Surrogate-model predictions for materials that may not exist (not simulated directly)

compound, space group, functional, E_coh per atom [eV per atom]
V2AgGe2, "C2/m, No. 12", ML-r²SCAN, 4.09
PNbC2, R-3m, ML-r²SCAN, 6.29
Y6Nb4Zn18Ir5Ru5, "Immm, No. 71", ML-r²SCAN, 4.23
Sr7Ta6O21, P63mc, ML-r²SCAN, 6.78
K2PaBr6, "Immm, No. 71", ML-r²SCAN, 3.62
MgRh2F9, "P321, No. 150", ML-r²SCAN, 3.99
CaY5Li4, "P4/mmm, No. 123", ML-r²SCAN, 2.93
MgAuPt, Pmma, ML-r²SCAN, 4.21
Sr3Gd9SnBi6O9, "R3m, No. 160", ML-r²SCAN, 5.46
BaMg11Au, "C2/m, No. 12", ML-r²SCAN, 1.96
MgAuGe, "P63mc, No. 186", ML-r²SCAN+rVV10, 3.57
AlWO5, P21/c, ML-r²SCAN+rVV10, 6.31
Ti7SiO16, Pc, ML-r²SCAN, 6.73
InAlWSe5, P-1, ML-r²SCAN+rVV10, 4.12
SrIr2Ga2C, "Imma, No. 74", ML-r²SCAN, 5.39
BeSb2, P21/c, ML-r²SCAN+rVV10, 3.19
K3YAc2S6, "C2/m, No. 12", ML-r²SCAN+rVV10, 4.98
La5Zn2Si8Pd4S2, "P4/mmm, No. 123", ML-r²SCAN, 4.94
ZnScPd2Si2, "P-3m1, No. 164", ML-r²SCAN, 4.47
ThGa35, "P-6m2, No. 187", ML-r²SCAN, 2.85
InAlZrTe5, "P63mc, No. 186", ML-r²SCAN+rVV10, 3.76
Eu2Mg4In11Pd, "P-4m2, No. 115", ML-r²SCAN, 2.65
MgGaSiN3, "P21, No. 4", ML-r²SCAN, 5.06
Sc6CrMn2S14, "P1, No. 1", ML-r²SCAN, 5.01
Be4IrPt2Rh, P-1, ML-r²SCAN, 5.56
CaCd2In2Ag2HgS8, "P-1, No. 2", ML-r²SCAN+rVV10, 3.37
Hf3NiRu2ZnAl2, Amm2, ML-r²SCAN, 5.62
Si4Sn2SbAs7, "R-3, No. 148", ML-r²SCAN, 3.47
HfPdPo, "Cmcm, No. 63", ML-r²SCAN, 4.78
Pt4B3, Pnma, ML-r²SCAN, 6.07
YZr6Ti2, C2/c, ML-r²SCAN, 5.21
Ca3B19O7, "P21, No. 4", ML-r²SCAN, 6.36